# Neural-network predictions for materials that may not exist (not simulated directly)

ML-r²SCAN run on Al alloyed with Mg (T = 550 K) finished: grain boundary segregation free energy = -0.3 eV